Compound	Symmetry	Functional	Poisson's ratio
Ga3C4	Cmcm	ML-r2SCAN+U	0.254
Ba2CaY3Pd6	Pmm2	ML-r2SCAN	0.325
C12H13O9Na	P-1	ML-r2SCAN+rVV10	0.315
CrAu9Nb2	P4/mmm	ML-r2SCAN	0.405
MgNpMnCoSi4	Imm2	ML-r2SCAN	0.219
SnPtTe4	C2/m	ML-r2SCAN+rVV10	0.273
CaLa3NdEu3Ga4Cu4	Amm2	ML-r2SCAN	0.318
Sc2ORu5Rh2	P4/mbm	ML-r2SCAN	0.314